Surrogate-model predictions for real and hypothetical materials:

We ran ML-r2SCAN on KGeTaO5 [Pnna] and found that its predicted VBM–CBM gap is 4.4 eV.

When amorphous Al–Si–Ca–O–N (26.2 at.% Al, 15 at.% Si, 1.7 at.% Ca, 29.1 at.% O and 28 at.% N) is calculated with ML-r²SCAN with HSE06's shift (remark: a learned potential made the glass; this method failed a lab check), the predicted Tauc gap is 4.8 eV.